Approximate values from a learned model (not first-principles results).

We ran ML-r2SCAN on LaTaNbRh2 (space group I-4m2, No. 119) and found that its plasma frequency is 3.93 eV.
When Ti4Fe2Cu9Ir9 (space group P4/mmm) is calculated with ML-r2SCAN, the plasma frequency is 3.02 eV.
We ran ML-r2SCAN on La6RuIr5 (space group P2/m, No. 10) and found that its plasma frequency is 3.87 eV.
We ran ML-r2SCAN on LaY3Cu4Rh8 (space group Pmma, No. 51) and found that its plasma frequency is 3.40 eV.
When U3Co4Pd (space group R-3m, No. 166) is calculated with ML-r2SCAN, from the Fermi surface, the mean plasma frequency is 2.46 eV.
We ran ML-r2SCAN, from the Fermi surface on Nb2Mo4Al3C3 (space group C2/c, No. 15) and found that its mean plasma frequency is 3.50 eV.
We ran ML-r2SCAN on BaCa2Si2 (space group P21/m, No. 11) and found that its plasma frequency is 1.30 eV.
We ran ML-r2SCAN on ErPd2Si2 (space group I4/mmm, No. 139) and found that its plasma frequency is 5.54 eV.
We ran ML-r2SCAN on Sr5Co3 (space group Cmmm, No. 65) and found that its plasma frequency is 1.73 eV.
When LiIr (space group Immm, No. 71) is calculated with ML-r2SCAN, the plasma frequency is 6.77 eV.
We ran ML-r2SCAN on ZnGeSbAu (space group P3m1, No. 156) and found that its plasma frequency is 5.31 eV.
When Ca2Si3Rh2 (space group C2/m, No. 12) is calculated with ML-r2SCAN, the plasma frequency is 3.76 eV.
We ran ML-r2SCAN on Sr2La8Al3Si11 (space group Amm2, No. 38) and found that its plasma frequency is 2.06 eV.
When Ni48Pd5Pt5 (space group I-43m, No. 217) is calculated with ML-r2SCAN, the plasma frequency is 4.15 eV.
When Au7Ge2O (space group I4/mmm, No. 139) is calculated with ML-r2SCAN, the plasma frequency is 5.03 eV.
We ran ML-r2SCAN on Y5AlSb2 (space group I4/mcm, No. 140) and found that its plasma frequency is 1.94 eV.